Estimates from a network trained on simulations for possibly hypothetical materials (not calculations).

## cubic Ni3Si(100)/monoclinic La2SiO5(100)
ML-r²SCAN+rVV10 with HSE06 band edges results
remark: this method failed a lab check
φBn: 2.62 eV

## Rh(111)/single-layer PtSe2 junction
ML-r²SCAN+rVV10 with HSE06 band edges results
remark: this method failed a lab check
φBn: 1.17 eV

## DyCr6Ge6 (space group P6/mmm), (10-11) surface
ML-r2SCAN meta-GGA results
adsorption energy of OH calculated with the r²SCAN functional: -1.44 eV

## MnZnGa2 (space group Pbca)
ML-r2SCAN meta-GGA results
formation energy per atom: -0.09 eV atom⁻¹

## (10-10)-oriented hexagonal AlTb2C surface (space group P6_3/mmc, hexagonal)
ML-RPBE results
RPBE adsorption energy of H: -0.72 eV

## (110)-oriented tetragonal AlPt5Zr surface (space group P4/mmm, tetragonal)
ML-r2SCAN meta-GGA results
work function Φ: 4.78 eV

## amorphous Sn20In7S63Se10
ML-r²SCAN+rVV10 results
remark: a learned potential made the glass
Young's modulus (Y): 25.1 GPa

## rhombohedral Ti2Co9Zr (space group R-3m, rhombohedral), Ti_Zr–Zr_Ti double antisite, charge: 0
ML-r2SCAN meta-GGA results
swap energy ΔE_swap for two nearby atoms: -0.22 eV

## β-Al0.25In0.25Ga1.5O3/β-In0.5Al1.5O3 heterojunction on β-Al1.25In0.25Ga0.5O3(010)
an ML model of a dielectric-dependent hybrid+SOC results
remark: this method failed a lab check
valence band lineup (β-Al0.25In0.25Ga1.5O3 measured from β-Al1.5In0.5O3): 0.27 eV

## rhombohedral AgCo4 (space group R-3m, rhombohedral)
ML-r²SCAN+rVV10 results
bulk modulus B: 181 GPa

## LaPt5 on c-BN(001)
ML-r²SCAN with HSE06 band edges results
remark: this method failed a lab check
φBn: 4.01 eV

## Zn2TeO5 (space group C2/c)
ML-HSE06 hybrid DFT results
electronic contribution to the dielectric constant: 3.83